ML-DFT-r2SCAN predicts that CrSbAs (space group I4/mmm) has a density of states at the Fermi energy of 0.402 per eV per atom.

ML-DFT-r2SCAN predicts that the barium calcium palladium phosphide BaCaPd₂P₂ (space group P3̄m1, no. 164) has a density of states at the Fermi energy of 0.571 per eV per atom.

ML-DFT-r2SCAN predicts that Ba₂LaAg₆Pd₂Pt (space group P2₁/m, no. 11) has a density of states at the Fermi energy of 0.374 per eV per atom.

ML-DFT-r2SCAN gives the Sr-Pt-Au compound SrPtAu₂ (space group P4/mmm, no. 123) a density of states at the Fermi energy of 0.216 per eV per atom.

ML-r2SCAN+rVV10 gives BiMg3Se4 (space group P4/mmm) a density of states at the Fermi energy of 0.107 per eV per atom.

ML-DFT-r2SCAN predicts that ScNiCuSi2 (space group I-4m2) has a density of states at the Fermi energy of 0.368 per eV per atom.

ML-DFT-r2SCAN predicts that the V-Au-Mo compound V₅Au₅Mo₂ (space group C2/m, no. 12) has a density of states at the Fermi energy of 0.654 per eV per atom.

ML-DFT-r2SCAN gives the Mo-Ca-Rh compound Mo₂CaRh₃ (space group C2/c, no. 15) a density of states at the Fermi energy of 0.685 per eV per atom.

ML-DFT-r2SCAN predicts that the Sc-Co-Mn compound Sc₅CoMn₂ (space group Pbam, no. 55) has a density of states at the Fermi energy of 0.73 per eV per atom.

ML-DFT-r2SCAN gives Hf6Nb2Zn3Ge9 (space group C2/m) a density of states at the Fermi energy of 0.310 per eV per atom.

ML-DFT-r2SCAN predicts that Y₉Hf₉Pd₄PtAu₉ (space group Cmc2₁, no. 36) has a density of states at the Fermi energy of 0.685 per eV per atom.

ML-DFT-r2SCAN predicts that the hafnium vanadium carbide HfV₃C₄ (space group Pm3̄m, no. 221) has a density of states at the Fermi energy of 0.479 per eV per atom.

ML-DFT-r2SCAN predicts that Ag₅Pd₁₅Se₄N₁₆ (space group P1̄, no. 2) has a density of states at the Fermi energy of 0.251 per eV per atom.

ML-DFT-r2SCAN predicts that Mn₂Al₆VCoAu₂ (space group P1̄, no. 2) has a density of states at the Fermi energy of 0.345 per eV per atom.

ML-DFT-r2SCAN predicts that the hafnium niobium indium carbide HfNbInC (space group P3̄m1, no. 164) has a density of states at the Fermi energy of 0.271 per eV per atom.

ML-DFT-r2SCAN predicts that the Y-Sr-Al compound YSr₂Al (space group Fm3̄m, no. 225) has a density of states at the Fermi energy of 0.672 per eV per atom.

ML-DFT-r2SCAN gives AuSnIrS3 (space group Cmcm) a density of states at the Fermi energy of 0.324 per eV per atom.

ML-r2SCAN+rVV10 gives the Ba-Au-Zn compound Ba₆Au₂Zn (space group Fmmm, no. 69) a density of states at the Fermi energy of 1.02 per eV per atom.

ML-r2SCAN+rVV10 predicts that the barium scandium arsenide Ba₂ScAs₃ (space group Cmcm, no. 63) has a density of states at the Fermi energy of 0.180 per eV per atom.

ML-DFT-r2SCAN predicts that the Mg-Ga-Ir-Os compound Mg₃Ga₁₂Ir₁₀Os₈ (space group P4/mmm, no. 123) has a density of states at the Fermi energy of 0.361 per eV per atom.

ML-DFT-r2SCAN gives Ti₄VZnNi₁₄Mo (space group P4/mmm, no. 123) a density of states at the Fermi energy of 0.516 per eV per atom.

ML-r2SCAN+rVV10 predicts that Ca2InSn3Sb2 (space group P4mm) has a density of states at the Fermi energy of 0.357 per eV per atom.

ML-r2SCAN+rVV10 predicts that Tl₂SbIrRhAu (space group P2₁3, no. 198) has a density of states at the Fermi energy of 0.436 per eV per atom.

ML-DFT-r2SCAN gives the strontium nickel gallium germanide Sr₂Ni₄GaGe₃ (space group P4̄m2, no. 115) a density of states at the Fermi energy of 0.620 per eV per atom.

ML-DFT-r2SCAN gives the Ca-Mg-Al compound Ca₄Mg₃Al (space group P4/mmm, no. 123) a density of states at the Fermi energy of 0.669 per eV per atom.

ML-r2SCAN+rVV10 gives BaAg₂AsTe₄ (space group I222, no. 23) a density of states at the Fermi energy of 0.426 per eV per atom.

ML-DFT-r2SCAN predicts that Ir2GeZn (space group P21/m) has a density of states at the Fermi energy of 0.332 per eV per atom.

ML-DFT-r2SCAN gives Ni₃Te₂Se₄ (space group C2/m, no. 12) a density of states at the Fermi energy of 0.442 per eV per atom.

ML-DFT-r2SCAN gives NbSi₄Ni₂Rh₅ (space group P6mm, no. 183) a density of states at the Fermi energy of 0.386 per eV per atom.

ML-DFT-r2SCAN predicts that the Y-Pd-Cu-Al compound Y₂Pd₄CuAl₃ (space group P4̄m2, no. 115) has a density of states at the Fermi energy of 0.513 per eV per atom.

ML-DFT-r2SCAN predicts that the titanium rhenium antimonide TiReSb (space group P6̄2m, no. 189) has a density of states at the Fermi energy of 0.501 per eV per atom.

ML-DFT-r2SCAN predicts that La₅GeZn₄ (space group P4/mmm, no. 123) has a density of states at the Fermi energy of 0.90 per eV per atom.